Estimates, from a fitted model

Columns: ML-estimated fusion temperature [kelvin]; ML-estimated polycrystalline bulk modulus [gigapascals]; ML-estimated atomic volume Ω [Å³]; ML-estimated thermal conductivity [W/m·K]
Pr₃Ti₂W₄ 1595 95 21.3 8.8
Na8PbO6 1230 57 13.68 3.50
Tl₂Sn 457 36.2 28.3 21.2
Bi₂Pd₃STe 935 69 21.9 10.4
C₃₆Na₃₀Si₆ 964 32.0 16.87 3.72
Tl3Sb4Br15 543 15.1 33.5 0.391
Zr₀.₆Ti₂.₄Ru 1689 146 16.74 12.6
AgBi(AsSe3)2 799 35.6 25.1 0.63